Estimated by a model fitted to DFT

P6/mmm MgB2(10-11) on P6/mmm LaCu2(10-11) by ML-predicted r²SCAN+rVV10 → work of separation W$_{sep}$ 2.27 J/m2
fcc Co(100)/bcc Li(100) interface by ML-predicted r²SCAN+rVV10 → work of separation W$_{sep}$ 2.32 J/m2
R-3c ScBO3(10-14) on P63mc MgTe(10-10) by ML-predicted r²SCAN+rVV10 → work of separation W$_{sep}$ 0.85 J/m2
tetragonal Ni$_2$B(101)/tetragonal WB(001) interface by ML-predicted r²SCAN+rVV10 → work of separation W$_{sep}$ 4.55 J/m2
P6422 TaSi2(10-10) on I-42d CuAlS2(101) by ML-predicted r²SCAN+rVV10 (remark: this method failed a lab check: work of separation) → work of separation W$_{sep}$ 1.82 J/m2
Rh(111)/Ta$_2$C(01−11) interface by ML-predicted r²SCAN+rVV10 (remark: this method has passed no lab check, and failed one on pairs that react) → work of separation W$_{sep}$ 5 J/m2
cubic Ge(100)/rhombohedral Th$_3$N$_4$(0001) interface by ML-predicted r²SCAN+rVV10 → work of separation W$_{sep}$ 1.26 J/m2
rhombohedral SrCN$_2$(01-12)/tetragonal PbTiO$_3$(100) interface by ML-predicted r²SCAN+rVV10 → work of separation W$_{sep}$ 1.41 J/m2
rhombohedral NaLuS$_2$(10-14)/tetragonal ZnGa$_2$Se$_4$(100) interface by ML-predicted r²SCAN+rVV10 → work of separation W$_{sep}$ 0.25 J/m2
bcc Ta(111)/orthorhombic SrNbO$_3$(010) interface by ML-predicted r²SCAN+rVV10 → work of separation W$_{sep}$ 3.37 J/m2
Pnma Ir2Si(001) on Pnma Ba3GeO(010) by ML-predicted r²SCAN+rVV10 (remark: this method failed a lab check: work of separation) → work of separation W$_{sep}$ 1.69 J/m2
tetragonal Mo$_3$B$_2$(201)/orthorhombic LaYO$_3$(100) interface by ML-predicted r²SCAN+rVV10 (remark: this method failed a lab check: work of separation) → work of separation W$_{sep}$ 2.12 J/m2
tetragonal BiOCl(001)/fluorite CaF$_2$(111) interface by ML-predicted r²SCAN+rVV10 → work of separation W$_{sep}$ 0.2 J/m2
trigonal PtS$_2$(0001)/SiC(110) (F-43m) interface by ML-predicted r²SCAN+rVV10 → work of separation W$_{sep}$ 0.62 J/m2
Ca(001)/MgTiO$_3$(10−14) interface by ML-predicted r²SCAN+rVV10 (remark: this method failed a lab check: a work of adhesion's change between two substrates) → work of separation W$_{sep}$ 1.36 J/m2
Pm-3m Ti3AlC(100) on Pn-3m SiC2N4(100) by ML-predicted r²SCAN+rVV10 (remark: this method failed a lab check: work of separation) → work of separation W$_{sep}$ 2.18 J/m2
trigonal Ta$_2$C(0001)/hexagonal WSe$_2$(0001) interface by ML-predicted r²SCAN+rVV10 (remark: this method failed a lab check: work of separation) → work of separation W$_{sep}$ 1.26 J/m2